Machine-learning estimates, not calculations

## BN in F-43m, Ge on B's site next to Ge on B's site
surrogate HSE06 results
binding energy (positive if they attract) (Ge_B(-1) + Ge_B(0) → Ge_B–Ge_B(-1)): 1.16 eV

## monoclinic hafnium(IV) oxide, Si_Hf–Mn_i center
estimated HSE06 results
binding energy (positive if they attract) (Si_Hf(0) + Mn_i(+3) → Si_Hf–Mn_i(+3)): 1.83 eV